Q: What does ML-HSE06 + spin-orbit coupling give for ZnS0.625Te0.375/Ge on GaAs(001) (remark: this method failed a lab check)?
A: The hole barrier from the first layer into the second is -1.05 eV.

Q: What does ML-HSE06 + spin-orbit coupling give for the junction between InGaP (31.25% In) and AlP on GaAs(001) (remark: this method failed a lab check)?
A: The hole barrier from the first layer into the second is 0.48 eV.

Q: What does ML-HSE06 + spin-orbit coupling give for AlAs/GaP on InP(001) (remark: this method failed a lab check)?
A: The hole barrier from the first layer into the second is -0.35 eV.

Q: What does ML-HSE06 + spin-orbit coupling give for Al0.25Ga0.75As0.3125P0.6875/ZnS0.5Se0.5 on Zn0.8125Cd0.1875S(110) (remark: this method failed a lab check)?
A: The hole barrier from the first layer into the second is 0.83 eV.

Q: What does ML-HSE06 + spin-orbit coupling give for the junction between InGaAs (37.5% In) and InAlSb (12.5% In) on InP(001) (remark: this method failed a lab check)?
A: The hole barrier from the first layer into the second is -0.48 eV.

Q: What does ML-HSE06 + spin-orbit coupling give for the junction between AlGaSb (37.5% Al) and MgS0.1875Se0.3125Te0.5 on InAs0.6875P0.3125(110) (remark: this method failed a lab check)?
A: The hole barrier from the first layer into the second is 1.82 eV.

Task: estimate the ML-HSE06 + spin-orbit coupling result for the junction between In0.5Al0.5As0.875P0.125 and In0.5Al0.4375Ga0.0625As on GaSb(110) (remark: this method failed a lab check).
Answer: hole barrier from the first layer into the second -0.05 eV

Task: estimate the ML-HSE06 + spin-orbit coupling result for GaAs0.8125Sb0.1875/GaAs0.5Sb0.5 on InP(001) (remark: this method failed a lab check).
Answer: hole barrier from the first layer into the second -0.09 eV

Q: What does ML-HSE06 + spin-orbit coupling give for the junction between MgS and GaAsSb (81.25% Sb) on In0.125Al0.875As(001) (remark: this method failed a lab check)?
A: The hole barrier from the first layer into the second is -2.49 eV.

Q: What does ML-HSE06 + spin-orbit coupling give for In0.5Al0.5P/Cd0.125Mg0.875S0.4375Se0.5625 on GaAs(001) (remark: this method failed a lab check)?
A: The hole barrier from the first layer into the second is 1.12 eV.

Task: estimate the ML-HSE06 + spin-orbit coupling result for the junction between SiGe (34.375% Ge) and SiGe (25% Ge) on Si0.375Ge0.625(001) (remark: this method failed a lab check).
Answer: hole barrier from the first layer into the second 0.05 eV

Task: estimate the ML-HSE06 + spin-orbit coupling result for the junction between Al0.0625Ga0.9375As0.5625Sb0.4375 and Si on In0.6875Al0.3125P(001) (remark: this method failed a lab check).
Answer: hole barrier from the first layer into the second 0.47 eV